Surrogate-model predictions

Crystal & Symmetry & System & Theory & Result \\
\hline
HfO2 & Pca21 & Be_Hf-Li_Hf pair & estimated HSE06 & binding energy (positive if they attract) (between neutral defects) 1.76 eV \\
4H-SiC & - & nearest-neighbour configuration of P occupying one C site and Mn at an interstitial site & surrogate HSE06 & pair binding energy at total charge +2 -0.33 eV \\